Machine-learning estimates for real and hypothetical materials (not calculations):

AgCoP2O7 (P2_1/c) by ML-r2SCAN+U => estimated E_gap 1.01 eV
ThMn4Ga8 (I4/mmm), (001)-oriented surface by ML-RPBE => DFT (RPBE) adsorption energy for N* -0.45 eV
crystalline IrV on Al2O3 by ML-r2SCAN meta-GGA (remark: a learned potential made the glass) => unrelaxed work of separation 2.94 J/m2
tetragonal AcOCl(001) with a 4H SiC(0001)B overlayer by ML-r2SCAN+rVV10 (remark: this method failed a lab check) => work of interfacial separation 0.80 J/m2
Fr3Rb3Mg4Cl14 (Pnma) by ML-r2SCAN+rVV10 (remark: without LO-TO splitting) => maximum zone-center phonon frequency (no LO-TO splitting) 368 1/cm
LiInS2O8 (C2/c) by ML-r2SCAN meta-GGA => static relative permittivity 7.3
La2ZnTiO6 (P21/c), F on O's site, in the growth that favours it most by ML-r2SCAN with HSE06 band edges (remark: further charges may be stable) => defect formation enthalpy with the Fermi energy at midgap 0.01 eV
Cd2GaSbTe2 (P3m1), (11-20)-oriented surface by ML-r2SCAN+rVV10 => valence band maximum below the vacuum level 5.15 eV
YCu2Zn3 (P6/mmm), neutral Cu vacancy, Cu-rich by ML-r2SCAN meta-GGA => formation energy 0.93 eV
Ca2YAl9 (R-3m) by ML-r2SCAN meta-GGA => estimated E_gap 0.00 eV
ScHf2B6 (P6/mmm) by ML-r2SCAN meta-GGA => estimated E_gap 0.00 eV
ordered Hf0.5Ti1.5Ga (Pmc2_1), (010)-oriented surface by ML-r2SCAN meta-GGA => surface energy per unit area 1.98 J/m2